According to ML-HSE06 with spin–orbit coupling, the Si0.75Ge0.125Sn0.125/SiGe (31.25% Ge) interface, coherently strained to (001)-oriented Si (remark: this method failed a lab check) has a conduction band discontinuity ΔEc (positive if higher in the second layer) of 0.10 eV.

According to ML-HSE06 with spin–orbit coupling, the Al0.375Ga0.625P0.5Sb0.5/GaAs0.1875P0.4375Sb0.375 interface, coherently strained to (110)-oriented Ge (remark: this method failed a lab check) has a conduction band discontinuity ΔEc (positive if higher in the second layer) of 0.19 eV.

According to ML-HSE06 with spin–orbit coupling, the SiGe (90.625% Ge)/AlAs interface, coherently strained to (110)-oriented GaAs (remark: this method failed a lab check) has a conduction band discontinuity ΔEc (positive if higher in the second layer) of 0.01 eV.

According to ML-HSE06 with spin–orbit coupling, the ZnCdSe (31.25% Zn)/InGaAs (75% In) interface, coherently strained to (001)-oriented GaAs (remark: this method failed a lab check) has a conduction band discontinuity ΔEc (positive if higher in the second layer) of -0.13 eV.

According to ML-HSE06 with spin–orbit coupling, the InAlAs (50% In)/MgSe interface, coherently strained to (110)-oriented InAs0.4375P0.5625 (remark: this method failed a lab check) has a conduction band discontinuity ΔEc (positive if higher in the second layer) of 0.54 eV.

At the ML-HSE06 with spin–orbit coupling level, In0.4375Ga0.5625As0.625Sb0.375/Zn0.4375Cd0.5Mg0.0625Se on In0.7Al0.3As(001) (remark: this method failed a lab check) shows a conduction band discontinuity ΔEc (positive if higher in the second layer) of 0.11 eV.

At the ML-HSE06 with spin–orbit coupling level, the In0.1875Al0.25Ga0.5625As/AlAsP (43.75% P) interface, coherently strained to (001)-oriented GaAs0.0625P0.9375 (remark: this method failed a lab check) shows a conduction band discontinuity ΔEc (positive if higher in the second layer) of -0.35 eV.

At the ML-HSE06 with spin–orbit coupling level, the GaAsSb (12.5% Sb)/Al0.75Ga0.25As0.625P0.375 interface, coherently strained to (001)-oriented GaAs (remark: this method failed a lab check) shows a conduction band discontinuity ΔEc (positive if higher in the second layer) of 0.08 eV.

According to ML-HSE06 with spin–orbit coupling, the Zn0.5Mg0.5Se0.75Te0.25/MgS0.25Se0.5625Te0.1875 interface, coherently strained to (001)-oriented ZnS0.4375Te0.5625 (remark: this method failed a lab check) has a conduction band discontinuity ΔEc (positive if higher in the second layer) of 0.21 eV.

At the ML-HSE06 with spin–orbit coupling level, the In0.375Ga0.625As0.0625Sb0.9375/In0.4375Al0.5625As0.3125P0.1875Sb0.5 interface, coherently strained to (001)-oriented In0.75Al0.25As (remark: this method failed a lab check) shows a conduction band discontinuity ΔEc (positive if higher in the second layer) of 0.26 eV.

According to ML-HSE06 with spin–orbit coupling, the CdZnO (25% Cd)/GaN interface, coherently strained to (0001)-oriented GaN (remark: this method failed a lab check) has a conduction band discontinuity ΔEc (positive if higher in the second layer) of 0.90 eV.

At the ML-HSE06 with spin–orbit coupling level, the In0.0625Ga0.9375As0.5Sb0.5/Zn0.5625Cd0.3125Mg0.125S0.625Se0.375 interface, coherently strained to (001)-oriented GaSb (remark: this method failed a lab check) shows a conduction band discontinuity ΔEc (positive if higher in the second layer) of 0.16 eV.

According to ML-HSE06 with spin–orbit coupling, MgS0.125Se0.875/InP on InP(001) (remark: this method failed a lab check) has a conduction band discontinuity ΔEc (positive if higher in the second layer) of -0.80 eV.

At the ML-HSE06 with spin–orbit coupling level, the ZnS0.1875Se0.3125Te0.5/InAsP (50% P) interface, coherently strained to (110)-oriented MgS0.6875Se0.3125 (remark: this method failed a lab check) shows a conduction band discontinuity ΔEc (positive if higher in the second layer) of -0.75 eV.

According to ML-HSE06 with spin–orbit coupling, the HgCdTe (37.5% Hg)/CdTe interface, coherently strained to (001)-oriented CdS0.375Te0.625 (remark: this method failed a lab check) has a conduction band discontinuity ΔEc (positive if higher in the second layer) of 0.48 eV.

At the ML-HSE06 with spin–orbit coupling level, the ZnCdSe (50% Zn)/InGaAs (93.75% In) interface, coherently strained to (001)-oriented InP (remark: this method failed a lab check) shows a conduction band discontinuity ΔEc (positive if higher in the second layer) of -0.45 eV.

According to ML-HSE06 with spin–orbit coupling, the GaAs/Al0.25Ga0.75As0.6875P0.3125 interface, coherently strained to (001)-oriented GaAs0.875P0.125 (remark: this method failed a lab check) has a conduction band discontinuity ΔEc (positive if higher in the second layer) of 0.29 eV.

According to ML-HSE06 with spin–orbit coupling, the MgS/AlGaAs (68.75% Al) interface, coherently strained to (001)-oriented ZnSe (remark: this method failed a lab check) has a conduction band discontinuity ΔEc (positive if higher in the second layer) of -0.09 eV.

At the ML-HSE06 with spin–orbit coupling level, the GaPSb (68.75% Sb)/Si0.09375Ge0.78125Sn0.125 interface, coherently strained to (001)-oriented InP (remark: this method failed a lab check) shows a conduction band discontinuity ΔEc (positive if higher in the second layer) of -0.48 eV.

According to ML-HSE06 with spin–orbit coupling, AlAs0.5Sb0.5/In0.6875Ga0.3125As0.8125P0.1875 on InP(001) (remark: this method failed a lab check) has a conduction band discontinuity ΔEc (positive if higher in the second layer) of -0.90 eV.

At the ML-HSE06 with spin–orbit coupling level, the CdTe/Zn0.375Cd0.5625Mg0.0625Te interface, coherently strained to (001)-oriented Cd0.8125Mg0.1875Te (remark: this method failed a lab check) shows a conduction band discontinuity ΔEc (positive if higher in the second layer) of 0.17 eV.

At the ML-HSE06 with spin–orbit coupling level, the AlGaAs (25% Al)/AlGaAs (68.75% Al) interface, coherently strained to (001)-oriented GaP (remark: this method failed a lab check) shows a conduction band discontinuity ΔEc (positive if higher in the second layer) of -0.29 eV.

According to ML-HSE06 with spin–orbit coupling, the Al0.5625Ga0.4375As0.9375P0.0625/In0.25Al0.25Ga0.5As0.8125Sb0.1875 interface, coherently strained to (001)-oriented GaAs (remark: this method failed a lab check) has a conduction band discontinuity ΔEc (positive if higher in the second layer) of -0.24 eV.

At the ML-HSE06 with spin–orbit coupling level, the AlN/In0.125Al0.625Ga0.25N interface, coherently strained to (10−10)-oriented GaN (remark: this method failed a lab check) shows a conduction band discontinuity ΔEc (positive if higher in the second layer) of -0.95 eV.